Predictions of a model fitted to DFT for real and hypothetical materials (not first-principles results).

Calculations on hexagonal Zr2AlC (zirconium aluminum carbide) in No. 194 with ML-r²SCAN yield an unscreened intraband plasma energy of 3.97 eV.
With ML-r2SCAN+U, we obtain for orthorhombic CuNiSe2 (copper nickel selenide) in No. 47 an unscreened intraband plasma energy of 3.73 eV.
Calculations on cubic VFe4Ir intermetallic in No. 216 with ML-r²SCAN yield an unscreened intraband plasma energy of 3.67 eV.
With ML-r²SCAN, we obtain for tetragonal Ba2Al5Se (barium aluminum selenide) in No. 107 an unscreened intraband plasma energy of 2.76 eV.
Calculations on trigonal YbFe3Mo6S9 (ytterbium iron molybdenum sulfide) in No. 147 with ML-r²SCAN yield an unscreened intraband plasma energy of 0.94 eV.
Calculations on tetragonal Al4 Cu7 Fe3 Ru35 Si28 in No. 123 with ML-r²SCAN yield an unscreened intraband plasma energy of 3.15 eV.
With ML-r2SCAN+rVV10, we obtain for orthorhombic CaPtBi intermetallic in No. 59 an unscreened intraband plasma energy of 3.57 eV.
With ML-r2SCAN+rVV10, we obtain for tetragonal La4NiAu2Al8 intermetallic in No. 121 an unscreened intraband plasma energy of 2.70 eV.
With ML-r²SCAN, we obtain for ScMn6Zn4Ni4 in C2/m an unscreened intraband plasma energy of 2.52 eV.
Calculations on monoclinic Sc4 Si1 Te4 in No. 12 with ML-r2SCAN+rVV10 yield an unscreened intraband plasma energy of 1.50 eV.
Calculations on tetragonal Y2Cu4InAl3 intermetallic in No. 115 with ML-r²SCAN yield an unscreened intraband plasma energy of 5.66 eV.
With ML-r²SCAN, we obtain for tetragonal Ge1 Mo1 Nb2 in No. 123 an unscreened intraband plasma energy of 4.31 eV.